Neural-network predictions for materials that may not exist

We ran ML-r²SCAN+rVV10 on MgB4TeSe4S4 (R3) and found that its elastic stiffness constant C44 is 10.1 GPa. We ran ML-r²SCAN+rVV10 on Mg2Li2AsP (P-6m2) and found that its DOS effective mass m*_DOS (holes) is 1.42 m_0. When AlNbO4 (Pbcn) is calculated with ML-r²SCAN, the energy of zero-point lattice vibrations is 80 meV per atom. When Y2Ta6Ni2Bi15O5 (P-3m1) is calculated with ML-r²SCAN+U+rVV10, the F_vib including zero-point energy at 100 K is 20.6 meV per atom. We ran ML-r²SCAN on NiCoCuSi (F-43m) and found that its unscreened Drude plasma energy is 5.55 eV. When InHoO3 (Pnma) is calculated with ML-r²SCAN+U, the conduction-band density-of-states effective mass is 0.35 m_0. We ran ML-r²SCAN on CuFeB2O6 (R-3) and found that its mean-field transition temperature T_MF is 549 K. When Ru2Ir8Ni16Co4V3 (C2/m) is calculated with ML-r²SCAN, the bandwidth of hyperbolic dispersion is 0.000 eV.